ML estimates for materials that may not exist (not first-principles results):

Li5Mn5Tc2Sb2O20 [P2_1/m]
functional: ML-r2SCAN+U
shear modulus: 62 GPa

HfNi4Au [F-43m]
functional: ML-GGA-PBEsol
shear modulus: 103 GPa